Estimates for ideal, clean interfaces

According to ML-r²SCAN+rVV10, Fd-3m YRh2(111) on Pm-3m NdHg(100) has a work of separation of 3.3 J/m².

At the ML-r²SCAN+rVV10 level, Pbam Ti9Se2(010) on P21/c HfO2(11-1) (remark: this method failed a lab check: work of separation) shows a work of separation of 2 J/m².

At the ML-r²SCAN+rVV10 level, rhombohedral LiCoO2(10-14) covered by tetragonal Rb2HgO2(001) shows a work of separation of 0.3 J/m².

According to ML-r²SCAN+rVV10, trigonal SiO2(10-10) covered by tetragonal KrF2(101) has a work of separation of 1.8 J/m².

According to ML-r²SCAN+rVV10, the interface between Sn(100) and CaZrO3(001) (orthorhombic perovskite structure) (remark: this method failed a lab check: a work of adhesion's change between two substrates) has a work of separation of 0.7 J/m².

At the ML-r²SCAN+rVV10 level, Re(0001) on MoO3(100) (molybdite structure) (remark: this method failed a lab check: a work of adhesion's change between two substrates) shows a work of separation of 1.3 J/m².

At the ML-r²SCAN+rVV10 level, cubic Ta(110) covered by tetragonal TiAlN2(110) [rock salt (100)] shows a work of separation of 2.7 J/m².

According to ML-r²SCAN+rVV10, tetragonal Cu2ZnGeTe4(001) covered by cubic Cu3Au(100) (remark: this method failed a lab check: work of separation) has a work of separation of 1.9 J/m².

According to ML-r²SCAN+rVV10, cubic TlCl(110) covered by cubic PrCd(111) (remark: this method failed a lab check: work of separation) has a work of separation of 1.2 J/m².

According to ML-r²SCAN+rVV10, cubic TbAs(100) covered by hexagonal Ru(0001) has a work of separation of 2.8 J/m².

At the ML-r²SCAN+rVV10 level, cubic Ni3Ge(111) covered by hexagonal Os(0001) shows a work of separation of 4.8 J/m².

At the ML-r²SCAN+rVV10 level, tetragonal Fe2B(101) covered by tetragonal MnPd(110) shows a work of separation of 3.3 J/m².

At the ML-r²SCAN+rVV10 level, hexagonal WSe2(0001) covered by rhombohedral KTbS2(10-14) shows a work of separation of 0.3 J/m².

At the ML-r²SCAN+rVV10 level, P63/mmc Ti3AlC2(0001) on P6/mmm VB2(10-11) shows a work of separation of 4.7 J/m².

At the ML-r²SCAN+rVV10 level, trigonal Mg3Sb2(0001) covered by cubic NiAl(111) (remark: this method failed a lab check: work of separation) shows a work of separation of 2.2 J/m².

According to ML-r²SCAN+rVV10, cubic BaSnO3(110) covered by hexagonal MoC(10-10) (remark: this method failed a lab check: work of separation) has a work of separation of 2.2 J/m².